Machine-learning estimates, not calculations

formula, functional, remark, work of separation [J/m²]
ZrW2 (110) on Ag (100), estimated r²SCAN+rVV10, -, 3.02
SrSn (111) on ScAs (100), estimated r²SCAN+rVV10, -, 0.93
SnTe (100) on KI (100), estimated r²SCAN+rVV10, -, 0.21
HfRu (100) on RuO2 (100), estimated r²SCAN+rVV10, -, 5.28
RbSmO2 (10-11) on ThO2 (111), estimated r²SCAN+rVV10, -, 0.34
Pm-3m LaPb3(110) on P63/mmc Zr(0001), estimated r²SCAN+rVV10, -, 2.33
Ag (001)/ZrSi (210) stack, estimated r²SCAN+rVV10, "this method has passed no lab check, and failed one on pairs that react", 2.14
LaRh (010) on RhTe (10-10), estimated r²SCAN+rVV10, -, 1.72
I4/mmm K2HgO2(001) on Fm-3m MgSe(100), estimated r²SCAN+rVV10, -, 0.4
K (100) on trigonal La2O3 (01-11), estimated r²SCAN+rVV10, this method failed a lab check: work of separation, 0.27
P-62m TaN(10-11) on Pm-3m YAg(110), estimated r²SCAN+rVV10, -, 2.91
ZrB12 (110) on YAlO3 (001), estimated r²SCAN+rVV10, this method failed a lab check: work of separation, 2.54
Pm-3m TmIn3(100) on P-4m2 HgCdTe2(100) [zincblende (110)], estimated r²SCAN+rVV10, this method failed a lab check: work of separation, 1.13
P63/mmc Zr2InN(10-10) on Pbam Y4C5(010), estimated r²SCAN+rVV10, -, 2.06
CoSi2 (110) on HgPo (110), estimated r²SCAN+rVV10, -, 1.64
δ-NbN (100) on SrMg2As2 (0001), estimated r²SCAN+rVV10, this method failed a lab check: work of separation, 1.13
TaRu (110) on Sr (0001), estimated r²SCAN+rVV10, -, 2.13
Ta2Se (001) on Cu2HgSiSe4 (110), estimated r²SCAN+rVV10, this method failed a lab check: work of separation, 0.35
ZrS2 (0001) on Ag2ZnSnS4 (110), estimated r²SCAN+rVV10, -, 0.28
PdAs2 (110) on LaMg2 (110), estimated r²SCAN+rVV10, -, 2.98
Cmcm Ta3N5(001) on Pnma Sr2Si(100), estimated r²SCAN+rVV10, -, 1.76
ScPt3 (100) on FePt (001), estimated r²SCAN+rVV10, -, 5.58
NbRu (101) on TiS2 (0001), estimated r²SCAN+rVV10, this method failed a lab check: work of separation, 2.55
Ti3Al (10-10) on NbAs (001), estimated r²SCAN+rVV10, -, 4.45
CoSn (10-10) on Ni3B (010), estimated r²SCAN+rVV10, -, 4.4
BaCu2O2 (101) on CuCrO2 (1-102), estimated r²SCAN+rVV10, -, 1.06
CuBSe2 (101) on MgTiO3 (01-12), estimated r²SCAN+rVV10, -, 0.71
Ni2Si (001) on ScSi (010), estimated r²SCAN+rVV10, -, 3.47
Pnnm CrB4(100) on P-62m TaN(10-10), estimated r²SCAN+rVV10, -, 6.74
Ca (001)/VC (001) stack, estimated r²SCAN+rVV10, "this method has passed no lab check, and failed one on pairs that react", 1.83
SrMoO4 (001) on ferroelectric orthorhombic HfO2 (100), estimated r²SCAN+rVV10, -, 1.49
CoPt (100) on K2HgO2 (001), estimated r²SCAN+rVV10, this method failed a lab check: work of separation, 0.49